crystal  symmetry  theory  ΔHf [eV/atom]
SrGe4O9  P321  ML-HSE06  -1.97